Estimates from a network trained on simulations for known or invented materials.

Calculations on amorphous Fe-Te-Ta (35 at.% Te and 5 at.% Ta, balance Fe) with ML-r2SCAN (remark: a learned potential made the glass) yield a per-atom formation energy of 0.07 eV atom⁻¹. With ML-r2SCAN, we obtain for amorphous W-B-Ni (42 at.% B and 9 at.% Ni, balance W) (remark: a learned potential made the glass) a per-atom formation energy of 0.02 eV atom⁻¹. Calculations on amorphous Ti40Pb37Co23 oxide with ML-r²SCAN+rVV10 (remark: a learned potential made the glass) yield a per-atom formation energy of -2.36 eV atom⁻¹. Calculations on amorphous P-Zr-Zn-O (cation ratio P:Zr:Zn = 62:20:18) with ML-r²SCAN+rVV10 (remark: a learned potential made the glass) yield a per-atom formation energy of -2.60 eV atom⁻¹. Calculations on amorphous K57Zr17Co15Ge11 oxide with ML-r²SCAN+rVV10 (remark: a learned potential made the glass) yield a per-atom formation energy of -2.34 eV atom⁻¹. With ML-r²SCAN+rVV10, we obtain for amorphous Zr-Ta-Si-O (cation ratio Zr:Ta:Si = 63:26:11) (remark: a learned potential made the glass) a per-atom formation energy of -3.40 eV atom⁻¹. With ML-r²SCAN+rVV10, we obtain for amorphous Sr-Al-O (cation ratio Sr:Al = 72:28) (remark: a learned potential made the glass) a per-atom formation energy of -3.14 eV atom⁻¹. With ML-r²SCAN+rVV10, we obtain for amorphous Nb3Si7 (ρ = 2.470 g/cm³) (remark: a learned potential made the glass) a per-atom formation energy of 0.04 eV atom⁻¹. With ML-r²SCAN+rVV10, we obtain for amorphous Ti56La44 oxide (remark: a learned potential made the glass) a per-atom formation energy of -3.59 eV atom⁻¹. With ML-r²SCAN+rVV10, we obtain for amorphous Ga26Sn12Se62 (remark: a learned potential made the glass) a per-atom formation energy of -0.48 eV atom⁻¹. Calculations on amorphous C75H12B13 at 2.943 g/cm³ with ML-r²SCAN+rVV10 (remark: a learned potential made the glass) yield a per-atom formation energy of 0.51 eV atom⁻¹. With ML-r²SCAN+rVV10, we obtain for amorphous Sb-Se-S (36 at.% Se and 19 at.% S, balance Sb) (remark: a learned potential made the glass) a per-atom formation energy of -0.16 eV atom⁻¹. Calculations on amorphous Al21.1Si20.3O31.7N27 with ML-r²SCAN+rVV10 (remark: a learned potential made the glass) yield a per-atom formation energy of -2.15 eV atom⁻¹. With ML-r²SCAN+rVV10, we obtain for amorphous Si25.7Sc10.4Ca2.3O46.2N15.4 (remark: a learned potential made the glass) a per-atom formation energy of -2.69 eV atom⁻¹. Calculations on amorphous Si-Al-Sr-O (cation ratio Si:Al:Sr = 62:22:16) with ML-r²SCAN+rVV10 (remark: a learned potential made the glass) yield a per-atom formation energy of -3.11 eV atom⁻¹. With ML-r²SCAN+rVV10, we obtain for amorphous Se-Si-Ge (7 at.% Si and 6 at.% Ge, balance Se) (remark: a learned potential made the glass) a per-atom formation energy of -0.06 eV atom⁻¹. Calculations on amorphous Ge4Te78Se18 with ML-r²SCAN+rVV10 (remark: a learned potential made the glass) yield a per-atom formation energy of 0.10 eV atom⁻¹. With ML-r²SCAN+rVV10, we obtain for amorphous Si-Ba-O (cation ratio Si:Ba = 76:24) (remark: a learned potential made the glass) a per-atom formation energy of -3.08 eV atom⁻¹. With ML-r²SCAN+rVV10, we obtain for amorphous S-Te-As (41 at.% Te and 3 at.% As, balance S) (remark: a learned potential made the glass) a per-atom formation energy of 0.14 eV atom⁻¹. With ML-r2SCAN, we obtain for amorphous Te56Ta31Nb13 (remark: a learned potential made the glass) a per-atom formation energy of -0.22 eV atom⁻¹. With ML-r²SCAN+rVV10, we obtain for amorphous Ta-Si-Y-O (cation ratio Ta:Si:Y = 58:25:17) (remark: a learned potential made the glass) a per-atom formation energy of -3.14 eV atom⁻¹. Calculations on amorphous Hf98Co2 oxynitride with 50% N with ML-r²SCAN+rVV10 (remark: a learned potential made the glass) yield a per-atom formation energy of -2.66 eV atom⁻¹. Calculations on amorphous Ga-Se-Si-B (22 at.% Se, 14 at.% Si and 7 at.% B, balance Ga) with ML-r²SCAN+rVV10 (remark: a learned potential made the glass) yield a per-atom formation energy of -0.10 eV atom⁻¹. With ML-r²SCAN+rVV10, we obtain for amorphous Al-P-Na-O (cation ratio Al:P:Na = 50:40:10) (remark: a learned potential made the glass) a per-atom formation energy of -2.84 eV atom⁻¹.